The (110) surface of Mg2Hf3O8 (C2/m) was studied in ML-r2SCAN, where its estimated gap at face equals 4.22 eV.